Machine-learning estimates for materials that may not exist:

Na₂MgSnS₄ (sodium magnesium tin sulfide) (I4̄2m, tetragonal), point defect Sb_Sn
functional: ML-HSE
remark: further charges may be stable
(+/0) level relative to the valence band maximum: 2.1 eV

ordered AgIn₀.₅Al₀.₅Te₂ (I4̄, tetragonal), point defect Ca_In
functional: ML-r²SCAN+rVV10 with HSE06 band edges
remark: further charges may be stable
(+/0) level relative to the valence band maximum: 0.0 eV

Au2O(SeO3)2 (Pba2), Nd on Au's site
functional: ML-HSE
remark: further charges may be stable; 4f levels left out
(+/0) level relative to the valence band maximum: 0.6 eV

Ca5Mg2Zn4As8 (P-3m1), Mo on As's site
functional: ML-HSE
remark: further charges may be stable
(+/0) level relative to the valence band maximum: 0.2 eV

Cu₂MgO₄ (copper magnesium oxide) (I4₁/a, tetragonal), point defect Br_O
functional: ML-r²SCAN with HSE06 band edges
remark: further charges may be stable
(+/0) level relative to the valence band maximum: 1.9 eV

ordered Hf₀.₇₅Zr₀.₂₅O₂ (P1, triclinic), point defect Pd_Hf
functional: ML-HSE
remark: further charges may be stable
(+/0) level relative to the valence band maximum: 0.7 eV

KRbGeH12N6 (P1), H vacancy
functional: ML-r²SCAN with HSE06 band edges
remark: further charges may be stable
(+/0) level relative to the valence band maximum: 1.7 eV

Ca₃Zr₂O₇ (calcium zirconium oxide) (I4/mmm, tetragonal), point defect Ho_Ca
functional: ML-r²SCAN with HSE06 band edges
remark: further charges may be stable; 4f levels left out
(+/0) level relative to the valence band maximum: 4.7 eV

ordered ZnSn₀.₅Si₀.₅As₂ (I4̄, tetragonal), point defect Au_Zn
functional: ML-r²SCAN with HSE06 band edges
remark: further charges may be stable
(+/0) level relative to the valence band maximum: 0.1 eV

Mn₄Ni₄SO₇ (I422, tetragonal), point defect S_Mn
functional: ML-r²SCAN+rVV10 with HSE06 band edges
remark: further charges may be stable
(+/0) level relative to the valence band maximum: 0.7 eV

CaZnSnN₂ (calcium zinc tin nitride) (Cmcm, orthorhombic), point defect V_Sn
functional: ML-DD-RSH-CAM
remark: further charges may be stable
(+/0) level relative to the valence band maximum: 0.5 eV

ordered inverse spinel zinc orthotitanate, point defect Al_Zn
functional: ML-r²SCAN with HSE06 band edges
remark: further charges may be stable
(+/0) level relative to the valence band maximum: 3.6 eV

Bi₂Y₄Te₉ (bismuth yttrium telluride) (Pbam, orthorhombic), point defect Cr_Bi
functional: ML-DD-RSH-CAM
remark: further charges may be stable
(+/0) level relative to the valence band maximum: 0.0 eV

TeSe2 (R-3m), F on Se's site
functional: ML-HSE
remark: further charges may be stable
(+/0) level relative to the valence band maximum: 0.4 eV

YBeAlO₄ (yttrium beryllium aluminum oxide) (Pnma, orthorhombic), point defect V_O
functional: ML-r²SCAN with HSE06 band edges
remark: further charges may be stable
(+/0) level relative to the valence band maximum: 4.2 eV

La₂WO₆ (lanthanum tungsten oxide) (Pmn2₁, orthorhombic), point defect Yb_La
functional: ML-HSE
remark: further charges may be stable
(+/0) level relative to the valence band maximum: 0.8 eV

K₄Ca₂Ac₃YAs₂O₁₅ (P1̄, triclinic), point defect Y_K
functional: ML-r²SCAN with HSE06 band edges
remark: further charges may be stable
(+/0) level relative to the valence band maximum: 3.8 eV

Mg₆TiO₈ (magnesium titanium oxide) (Fm3̄m, cubic), point defect Li_Mg
functional: ML-DD-RSH-CAM
remark: further charges may be stable
(+/0) level relative to the valence band maximum: 1.1 eV

La₃CuSnSe₇ (lanthanum copper tin selenide) (P6₃, hexagonal), point defect Al_La
functional: ML-HSE
remark: further charges may be stable
(+/0) level relative to the valence band maximum: 0.1 eV

ordered Hg₀.₅Cd₀.₅Se₀.₅S₀.₅ (R3m, rhombohedral), point defect N_S
functional: ML-HSE
remark: further charges may be stable
(+/0) level relative to the valence band maximum: 0.0 eV

YIn₂N₃ (yttrium indium nitride) (P3̄m1, trigonal), point defect Inᵢ
functional: ML-HSE
remark: further charges may be stable
(+/0) level relative to the valence band maximum: 1.8 eV

KTcO4 (I41/a), W on Tc's site
functional: ML-DD-RSH-CAM
remark: further charges may be stable
(+/0) level relative to the valence band maximum: 3.2 eV

ordered Sn₀.₈₇₅Ge₀.₁₂₅O₂ (Immm, orthorhombic), point defect Cr_Ge
functional: ML-DD-RSH-CAM
remark: further charges may be stable
(+/0) level relative to the valence band maximum: 0.7 eV

MgCa₃O₄ (magnesium calcium oxide) (Pmn2₁, orthorhombic), point defect Cuᵢ
functional: ML-HSE
remark: further charges may be stable
(+/0) level relative to the valence band maximum: 4.1 eV

ZnAl2Se4 (I-42m), Si on Se's site
functional: ML-r²SCAN with HSE06 band edges
remark: further charges may be stable
(+/0) level relative to the valence band maximum: 1.1 eV

AgGaO₂ (silver gallium oxide) (R3̄m, rhombohedral), point defect Hᵢ
functional: ML-HSE
remark: further charges may be stable
(+/0) level relative to the valence band maximum: 2.0 eV

NaCu₃TiS₄ (sodium copper titanium sulfide) (P4̄3m, cubic), point defect Zn_Cu
functional: ML-r²SCAN with HSE06 band edges
remark: further charges may be stable
(+/0) level relative to the valence band maximum: 1.8 eV

BaSe (barium selenide) (Fm3̄m, cubic), point defect As_Se
functional: ML-r²SCAN+rVV10 with HSE06 band edges
remark: further charges may be stable
(+/0) level relative to the valence band maximum: 0.5 eV

KCoO₂ (potassium cobalt oxide) (P1, triclinic), point defect V_Co
functional: ML-HSE
remark: further charges may be stable
(+/0) level relative to the valence band maximum: 0.6 eV

YAgGe2S6 (C2/c), Ge on Y's site
functional: ML-r²SCAN with HSE06 band edges
remark: further charges may be stable
(+/0) level relative to the valence band maximum: 0.8 eV

RaBa₂PbTe₄ (radium barium lead telluride) (Cmmm, orthorhombic), point defect V_Te
functional: ML-HSE
remark: further charges may be stable
(+/0) level relative to the valence band maximum: 1.8 eV

Th₇ZrO₁₆ (thorium zirconium oxide) (P1, triclinic), point defect Nb_Th
functional: ML-HSE
remark: further charges may be stable
(+/0) level relative to the valence band maximum: 3.7 eV